# Machine-learning estimates for real and hypothetical materials (not simulated directly)

[ML-RPBE] TiMgN2(100) [Pna21, #33]: DFT-RPBE adsorption energy E_ads of N = 1.13 eV
[ML-r²SCAN+rVV10] amorphous Bi0.37As0.36Se0.27 (remark: a learned potential made the glass): ρ = 6.41 g/cm3
[ML-DFT (r2SCAN)] amorphous Ni0.67Zr0.13B0.2 (remark: a learned potential made the glass; the modulus is about 15% above a fully relaxed glass's): E = 137 GPa
[an ML model of a dielectric-dependent hybrid with spin–orbit coupling] KTaO3/LaScO3 on Sr0.5Pb0.5Sn0.25Ti0.75O3(001) (remark: this method failed a lab check): CBM of LaScO3 relative to KTaO3 = 2.65 eV
[ML-r²SCAN with HSE06 band edges] ScGa/InGaAs2(001) Schottky junction (remark: this method failed a lab check): Schottky barrier Φn = -0.27 eV
[ML-r²SCAN+rVV10 with HSE06 band edges] rhombohedral YOF(0001) contacted by cubic Cu(100) (remark: this method failed a lab check): Schottky barrier Φn = 2.93 eV
[ML-hybrid DFT (HSE06)] Zn4MgO5 [P3m1, #156], H in an interstitial position (H_{i}) (remark: further charges may be stable): (0/+) donor level above the valence band = 2.69 eV
[ML-HSE06 with spin–orbit coupling] Si0.75Ge0.25/Si0.65625Ge0.34375 heterojunction, pseudomorphic on Si0.25Ge0.75(001) (remark: this method failed a lab check): CBM of Si0.65625Ge0.34375 relative to Si0.75Ge0.25 = 0.09 eV
[ML-DFT (r2SCAN)] In6Sr4O13(100) [Iba2, #45]: ionization potential = 5.74 eV
[ML-r²SCAN with HSE06 band edges] Ag3Sb/3C-SiC(100) Schottky junction (remark: this method failed a lab check): Schottky barrier Φn = 0.41 eV
[ML-DFT-LDA] Cu2HfAl [Fm-3m], (110) surface: work function φ = 4.67 eV
[ML-r²SCAN with HSE06 band edges] Cu2InAlSe4 [I-42m], Ca on In's site, in the growth that favours it most (remark: further charges may be stable): defect formation enthalpy with the Fermi energy at midgap = 0.88 eV
[ML-hybrid DFT (HSE06)] Cd3Li2O4 [C2/m, #12]: estimated E_gap = 1.67 eV
[ML-DFT (r2SCAN)] Cu2GaZnAl6As5Se5 [P21/c, #14]: r2SCAN high-frequency relative permittivity = 7.76
[ML-DFT (r2SCAN)] P2Bi3 [R-3c]: unscreened plasma frequency = 4.17 eV
[ML-DFT (r2SCAN)] amorphous Si58Al34Ti8 oxynitride with 9% N (remark: a learned potential made the glass): estimated bandgap with tail states = 2.61 eV